K2(SeO3)F2 (space group Pnma) was studied in ML-r2SCAN+U and HSE06, where its electronic contribution to the dielectric constant equals 2.11.

Within ML-HSE06, As on P's site in AlP (space group F-43m) (remark: further charges may be stable) is found to have a (+/0) CTL above the VBM of 0.01 eV.